Estimated by a model fitted to DFT

## hexagonal BeO(101̄0)/trigonal Mg₄Nb₂O₉(0001)
ML-estimated r2SCAN+rVV10 results
work of separation: 1.64 J/m²

## Rh(001) bonded to C-terminated Ti₃AlC(001)
ML-estimated r2SCAN+rVV10 results
remark: this method has passed no lab check, and failed one on pairs that react
work of separation: 4.86 J/m²